The following values are all machine-learning estimates of the named functional's results, rather than calculations or measurements. Some random noise has been added.

ML-predicted DFT (r2SCAN) | Ag at an interstitial site at the interface of Ge(100) with an overlayer of a-Al2Si2O7 (remark: an idealized interface; a learned potential made the glass) | best-site segregation energy | -2.4 eV
ML-predicted DFT (r2SCAN) puts the best-site segregation energy (interface minus semiconductor interior) for the Mo8P5 (relaxed from COD 1527600)/Si(111) heterointerface hosting the Ru interstitial (remark: an idealized interface) at -1.73 eV.
According to ML-predicted DFT (r2SCAN), the interface segregation energy for ScGe on Si(100) with the P-on-Si substitution at the interface (remark: an idealized interface) equals -1.0 eV.
Next is substitutional In sitting between the ZrSi film and the Ge(111) surface (remark: an idealized interface), where ML-predicted DFT (r2SCAN) puts the segregation energy at -0.9 eV.
[ML-predicted DFT (r2SCAN)] The bulk-to-interface transfer energy (dopant energy at the best interface site minus that in the semiconductor) for an extra Sc atom between lattice sites placed at the PtSn4 (relaxed from COD 1522862)-on-Si(110) interface (remark: an idealized interface) is about -2.1 eV.
In the ML-predicted DFT (r2SCAN) description of an interstitial Al atom at the interface of Si(100) with an overlayer of Pt (fcc) (remark: an idealized interface), the segregation energy is -4.0 eV.
Q: What is the ML-predicted DFT (r2SCAN) segregation energy per dopant atom for the O_i defect placed at the Yb-on-Si(110) interface (remark: an idealized interface)? A: about -1.9 eV.
